Please note that all values here are machine-learned estimates of the indicated method's results, not actual calculations or measurements. Some random noise has been added.

For an interstitial Ta atom at the Zr₅Pb₃ (relaxed from COD 1522609)/Si(001) interface (remark: an idealized interface), the bulk-to-interface transfer energy (dopant energy at the best interface site minus that in the semiconductor) at the estimated r2SCAN meta-GGA level of theory is -1.83 eV.
Based on estimated r2SCAN meta-GGA, the segregation energy per dopant atom for the Ti₂Pd (relaxed from COD 1522585)/Ge(111) interface with the Ru_i defect (remark: an idealized interface) is estimated at -2.5 eV.
The estimated r2SCAN meta-GGA dopant segregation energy for Mg on the Ge sublattice at the boundary between Ge(001) and a film of VRh₃ (relaxed from COD 1523066) (remark: an idealized interface) is -1.79 eV.
The segregation energy (energy change on moving the dopant from inside the semiconductor to its most stable interface site) obtained with estimated r2SCAN meta-GGA for a single Se atom replacing Ge in the interfacial region of Nb₅Si₃/Ge(001) (remark: an idealized interface) is -2.1 eV.
Estimated r2SCAN meta-GGA segregation energy (minimum dopant energy over interface sites minus its energy within the semiconductor) for the Ru interstitial at the plane of contact between V and SiGe(001) (remark: an idealized interface): -2.71 eV.
The interface segregation energy (referenced to the dopant inside the semiconductor, negative if the best interface site attracts it) that estimated r2SCAN meta-GGA assigns to an extra H atom between lattice sites in the interfacial region of amorphous B₀.₉Hf₀.₁O₁.₅₅/Si(001) (remark: an idealized interface; a learned potential made the glass) is -0.5 eV.
The estimated r2SCAN meta-GGA functional places the interfacial segregation energy for an extra Hf atom between lattice sites at the Si(001) face beneath a layer of ScCu (remark: an idealized interface) at -3.0 eV.
The segregation energy per atom (most stable interface position minus a position inside the semiconductor) for Mo at an interstitial site at the buried interface of Rh₂Si-covered Si(111) (remark: an idealized interface), according to estimated r2SCAN meta-GGA, is -2.36 eV.
Note on a single Ge atom replacing Si located at the Si(001)/Re (hcp) boundary (remark: an idealized interface): bulk-to-interface transfer energy (dopant energy at the best interface site minus that in the semiconductor) with estimated r2SCAN meta-GGA is about 0.0 eV.
The estimated r2SCAN meta-GGA value of the bulk-to-interface segregation energy for substitutional Ge on the Si site at the buried interface of BaSi₆-covered Si(001) (remark: an idealized interface) is -0.9 eV.
For a system consisting of an interface between VIr₃ (relaxed from COD 1538096) and Ge(001) containing one B atom in place of a host Ge atom (remark: an idealized interface), the estimated r2SCAN meta-GGA interface segregation energy (lowest-energy interface site minus semiconductor bulk site) is -1.2 eV.
The estimated r2SCAN meta-GGA data give the segregation energy (final minus initial energy as the dopant leaves the semiconductor interior for the best interface site) for the Ti₂N/Si(001) heterointerface hosting one B atom in place of a host Si atom (remark: an idealized interface) as -0.79 eV.
With estimated r2SCAN meta-GGA, the segregation energy (energy change on moving the dopant from inside the semiconductor to its most stable interface site) for Cr at an interstitial site at the interface that Si(111) forms with Au₃Zn (remark: an idealized interface) is -1.1 eV.
The estimated r2SCAN meta-GGA segregation energy for an interstitial Mn atom at the junction of PtIn₂ and Si(001) (remark: an idealized interface) is -1.7 eV.
As for the Co/Si(001) heterointerface hosting a substitutional B atom (remark: an idealized interface), the interface segregation energy (lowest-energy interface site minus semiconductor bulk site) with estimated r2SCAN meta-GGA comes out at -1.67 eV.
The estimated r2SCAN meta-GGA number for the segregation energy (negative when the best interface site is more stable than a site inside the semiconductor) of the NiSi/Ge(111) heterointerface hosting Te at a site normally held by Ge (remark: an idealized interface) is -1.8 eV.
What does estimated r2SCAN meta-GGA give for the segregation energy (negative when the best interface site is more stable than a site inside the semiconductor) of the Zr interstitial at an interface site in the TaPt₂ (relaxed from COD 1523693)/Si(001) stack (remark: an idealized interface)? about -2.44 eV.
